Estimates for ideal, clean interfaces

We ran ML-r2SCAN+rVV10 on P6222 NbGe2 (10-10)/Fm-3m Au (111) and found that its separation work is 2.39 J m⁻².
When P63/mmc Mo2GaC (10-10)/Fm-3m ScB12 (110) is calculated with ML-r2SCAN+rVV10, the separation work is 2.64 J m⁻².
When Fm-3m Ag (110)/Fm-3m LaH2 (111) is calculated with ML-r2SCAN+rVV10, the separation work is 1.5 J m⁻².
When Cmcm ScSi (010)/R-3m RbLuSe2 (10-14) is calculated with ML-r2SCAN+rVV10 (remark: this method failed a lab check: work of separation), the separation work is 0.95 J m⁻².
When Pnma ZrPtGe (100)/I-42m Ag2ZnSnS4 (001) is calculated with ML-r2SCAN+rVV10 (remark: this method failed a lab check: work of separation), the separation work is 3.25 J m⁻².
We ran ML-r2SCAN+rVV10 on P63/mmc Ru (10-11)/I4/mcm V5Si3 (100) and found that its separation work is 5.44 J m⁻².
We ran ML-r2SCAN+rVV10 on Pna21 ZnGeN2(010) on Fd-3m MgIn2S4(100) and found that its separation work is 1.27 J m⁻².
When Fm-3m GdSb (100)/I41/amd Mo2N (101) is calculated with ML-r2SCAN+rVV10, the separation work is 3.04 J m⁻².